Surrogate-model predictions

Crystal  Theory  Remark  Result
Be(0001)/Ir(100)  ML-r2SCAN+rVV10  -  separation work 5.5 J/m2
PdCoO₂(011̄5)/RbSmS₂(0001)  ML-r2SCAN+rVV10  this method failed a lab check: work of separation  separation work 0.7 J/m2
WN(0001)/Mg(101̄1)  ML-r2SCAN+rVV10  -  separation work 4 J/m2
P63/mmc Mg(0001) on Pnma GeS(100)  ML-r2SCAN+rVV10  this method failed a lab check: work of separation  separation work 0.6 J/m2
Sn(100) on TiSi(110) (FeB structure)  ML-r2SCAN+rVV10  this method has passed no lab check, and failed one on pairs that react  ideal work of separation (W_sep) 1.6 J/m2
Cu₂S(100)/SrCN₂(011̄2)  ML-r2SCAN+rVV10  -  separation work 0.6 J/m2
CdAs₂O₆(101̄0)/RbAlF₄(001)  ML-r2SCAN+rVV10  -  separation work 0.4 J/m2
Fm-3m TaC(100) on Pnnm RuSb2(110)  ML-r2SCAN+rVV10  this method failed a lab check: work of separation  separation work 1.1 J/m2